Crystal & Space group & Case & Theory & Remark & Result \\
\hline
WIn & P6₃/mmc & (21-30) facet & ML-PBEsol & - & surface formation energy 1.39 J/m² \\
LaBiO₄ & I4₁/a & - & ML-r2SCAN & without LO-TO splitting & top zone-centre optical mode 623 cm^-1 \\
V2BeSn3 & C2221 & (111) surface & ML-r2SCAN & - & WF 4.28 eV \\
a-As₃₀Se₅₀Si₂₀ & - & - & ML-r2SCAN+rVV10 & a learned potential made the glass & ΔE_form -0.20 eV/atom \\
amorphous Al75Sc25 oxynitride with 74% N & - & - & ML-r2SCAN & a learned potential made the glass & static dielectric constant 13.2 \\
LaAsTe3 & Cmc21 & S on Te's site & ML-HSE06 & further charges may be stable & (-1/0) defect level above the top of the valence band 1.09 eV \\
PbTiO₃/KNbO₃ heterojunction, pseudomorphic on Sr₀.₅Pb₀.₅SnO₃(001) & - & - & an ML model of a dielectric-dependent hybrid + spin-orbit coupling & this method failed a lab check & hole barrier from PbTiO₃ into KNbO₃ 0.79 eV \\
Y₇Mg₁₄Al₅N₁₈ & P-3m1 & - & ML-r2SCAN & - & modulus of elasticity in shear 90 GPa \\
TaPt₃/AlAs(001) metal-semiconductor junction & - & - & ML-r2SCAN & - & specific interface energy γi 0.69 J/m² \\
Mo₂AlB₂ & P4₂/nmc & - & ML-r2SCAN & - & estimated E_gap 0.00 eV \\
PbTiO₃/LaSc₀.₇₅Lu₀.₂₅O₃ heterojunction, pseudomorphic on KNbO₃(001) & - & - & an ML model of a dielectric-dependent hybrid + spin-orbit coupling & this method failed a lab check & electron barrier from PbTiO₃ into LaSc₀.₇₅Lu₀.₂₅O₃ 3.03 eV \\
Ta₄Nb₄W & I4/mmm & - & ML-r2SCAN & - & E_f -0.01 eV/atom \\
Nb₅O₆ & P4/mmm & - & ML-r2SCAN & without LO-TO splitting & top zone-centre optical mode 633 cm^-1 \\
GaSb₂S & P2₁/m & - & ML-r2SCAN+rVV10 & - & modulus of elasticity in shear 15.0 GPa \\
a-P₇₈B₂₂ (ρ = 2.046 g/cm³) & - & - & ML-r2SCAN+rVV10 & a learned potential made the glass & Young's modulus 75 GPa \\
ordered Hf₂.₅Zr₀.₅N₂ & C2/m & (401) facet & ML-r2SCAN+rVV10 & - & WF 3.42 eV \\